Surrogate-model predictions

According to ML-estimated r2SCAN, the interstitial Mn atom carrying total charge +1 in Y2O3 (space group Ia-3) (bixbyite) has a long-range migration barrier of 0.8 eV. According to ML-r2SCAN, diffusing In interstitials in charge state +3 in garnet Y3Al5O12 has a diffusion barrier of 0.93 eV. At the surrogate r2SCAN level, interstitial ruthenium diffusion in GaN (space group P63mc) (wurtzite, charge +4) shows a hopping barrier for long-range diffusion of 2.14 eV. According to ML-estimated r2SCAN, mobile interstitial Au with charge -1 in In0.5Ga0.5As, with In and Ga in alternate (001) planes (the real alloy is mostly random) has an energy barrier for diffusion (excluding formation) of 0.57 eV. According to ML-estimated r2SCAN, diffusing Lu interstitials, q = +3 in SrTiO3 (tetragonal) has a hopping barrier for long-range diffusion of 1.65 eV. According to ML-r2SCAN, the +1 state of La on interstitial sites in SiC (space group P63mc) (4H) has a long-range migration barrier of 2.24 eV. According to ML-estimated r2SCAN, vacancy-assisted B on Si sites (with V_Si) with charge -2 in silicon has a migration enthalpy of 2.25 eV. According to ML-estimated HSE06, the +2 state of Mo(Zn) diffusing via V(Zn) in ZnO (space group P63mc) (wurtzite) has a migration energy of 1.92 eV. According to estimated r2SCAN, the Mo interstitial, q = +4 in anatase TiO2 has a migration enthalpy of 1.47 eV. According to ML-r2SCAN, vacancy-assisted Te on O sites (with V_O) carrying total charge 0 in quartz-type GeO2 has a long-range migration barrier of 3.54 eV. At the ML-estimated r2SCAN level, the 0 state of S_i in hexagonal La2O3 shows an activation energy for migration of 0.88 eV. According to ML-estimated r2SCAN, Ti interstitial in charge state +3 in CdTe (space group F-43m) (zinc-blende) has a migration barrier of 1.18 eV. According to ML-predicted r2SCAN, interstitial Au atoms [-1] in CaF2 (fluorite-type) has a long-range migration barrier of 1.03 eV. At the ML-predicted r2SCAN level, interstitial Co in charge state +2 in ZrO2 (monoclinic) shows a kinetic barrier to long-range diffusion of 3.2 eV. At the estimated r2SCAN level, Br_i^+1 in Cu2O (cuprite) shows a migration barrier of 0.69 eV. At the estimated r2SCAN level, the +2 state of interstitial Sr in WSe2 (space group P63/mmc) (bulk 2H) shows a migration barrier of 1.55 eV. According to ML-HSE06, the +1 state of As on interstitial sites in AlN (space group P63mc) (wurtzite) has a migration energy of 1.18 eV. At the surrogate HSE06 level, Y migration by the interstitial mechanism in ZnSe (space group F-43m) (zinc-blende, charge +3) shows a migration energy of 1.39 eV. According to ML-predicted HSE06, the As interstitial with charge +1 in YF3 (space group Pnma) (orthorhombic) has a migration energy of 1.05 eV. At the ML-r2SCAN level, substitutional Sb on the Zn sublattice diffusing with a Zn vacancy in the -1 charge state in zinc-blende ZnTe shows a kinetic barrier to long-range diffusion of 1.52 eV. At the ML-estimated HSE06 level, interstitial Br atoms with charge +1 in GaSb (zinc-blende) shows an energy barrier for diffusion (excluding formation) of 1.13 eV. According to ML-HSE06, Re hopping via vacancies in HfO2 (space group P21/c) (monoclinic, on Hf's site, paired with a vacancy of Hf, charge -1) has a rate-limiting migration barrier of 3.5 eV. At the ML-predicted r2SCAN level, interstitial C with charge +4 in ZrSiO4 (space group I41/amd) (zircon-type) shows an activation energy for migration of 1.84 eV. According to ML-estimated r2SCAN, vacancy-mediated S diffusion in HfSiO4 (space group I41/amd) (zircon-type, on O's site, paired with a vacancy of O, charge +1) has a diffusion barrier of 3.36 eV. At the surrogate r²SCAN level, vacancy-mediated vanadium diffusion on the Rh sublattice in rhodium metal shows a migration barrier of 1.68 eV. At the estimated r2SCAN level, interstitial Mn atoms, q = +2 in C (space group Fd-3m) (diamond-cubic) shows an energy barrier for diffusion (excluding formation) of 1.71 eV. According to ML-estimated r2SCAN, Ta_i with charge +3 in SnO (tetragonal) has a migration barrier of 1.16 eV. According to ML-estimated r2SCAN, Lu on Zn moving with a neighbouring V_Zn [-1] in ZnS (space group F-43m) (zinc-blende) has a rate-limiting migration barrier of 1.68 eV. According to ML-r2SCAN, Fe in interstitial configuration [+2] in Al2O3 (space group C2/m) (θ-phase) has an activation energy for migration of 0.58 eV. At the surrogate r2SCAN level, interstitial As diffusion in Si3N4 (space group P63/m) (β-phase, charge +3) shows a rate-limiting migration barrier of 0.24 eV. According to ML-predicted r2SCAN, Ca_Al bound to a nearest-neighbour Al vacancy in Al (fcc) has a migration barrier of 1.09 eV. At the estimated HSE06 level, Ti_B + V_B complex [-4] in BAs (space group F-43m) (zinc-blende) shows an activation energy for migration of 3.81 eV.